Read every value below as a machine-learned estimate of what the stated method would give, not as a calculation or measurement. Some random noise has been added.

For the E_bind (neutral pair from neutral constituents, energy released on pairing) of Ag on Si's site next to Mo on Si's site in 3C-SiC (F-43m), ML-estimated hybrid DFT (HSE06) yields 0.77 eV.
The ML-estimated hybrid DFT (HSE06) prediction for the association energy for neutral defects (isolated defects minus complex) of a S_Si-Y_Si pair in zinc blende Si0.5Ge0.5 (ordered alloy) is about 1.4 eV.
For the complex binding energy (energy cost of separating the pair) for neutral pair from neutral constituents for a pair made of interstitial Pt and interstitial B in CuAu-I ordered In₀.₅Ga₀.₅As (P4̄m2, no. 115, ordered alloy), the ML-estimated hybrid DFT (HSE06) value is about 1.2 eV.
The ML-estimated DFT (r2SCAN) impurity-modified work of separation for the Cu (001)/V-ended 211 MAX-type V₂AlC (0001) stack with fluorine at a coverage of 0.88 ML between the layers (remark: not checked against measurements) is 0.0 J m⁻².
ML-estimated r2SCAN+rVV10 puts the relaxed separation energy per unit area for the NiAl (110)/C40-type VSi₂ (11-21) junction incorporating chlorine at 0.55 monolayer coverage (remark: this method has passed no lab check, and failed one on pairs that react) at about 1.1 J m⁻².
As for the Ru (0001)/rock salt-type NbC (001) interface with a sheet density of 9.3e14 oxygen atoms per cm² (remark: not checked against measurements), the relaxed separation work (lower of the values for leaving the impurity on the film or on the substrate) with ML-estimated DFT (r2SCAN) comes out at 1.22 J m⁻².
Evaluating the binding energy of the added interstitial for a single SiV defect in diamond-cubic germanium after capturing an extra tungsten atom between lattice sites (remark: all defects neutral) with ML-estimated hybrid DFT (HSE06) gives 3.98 eV.
This section concerns the complex formed by hafnium substituting for tungsten and the tungsten vacancy (Hf_{W}–V_{W}) in 2H-tungsten(IV) selenide, whose binding energy (neutral pair from neutral constituents, positive if bound) in ML-estimated hybrid DFT (HSE06) is 0.16 eV.
When a pair made of a Si-on-B substitution and vanadium in an interstitial position in cubic boron monoarsenide (F-43m, #216) is treated with ML-estimated hybrid DFT (HSE06), the binding energy (positive if they attract) (between neutral defects) is 0.5 eV.
